A fitted model's guesses for real and hypothetical materials (not simulated directly).

crystal; method; remark; work of separation (WoS) [J/m²]
W(110)/LiAlO2(100); ML-r2SCAN+rVV10; this method failed a lab check; 1.0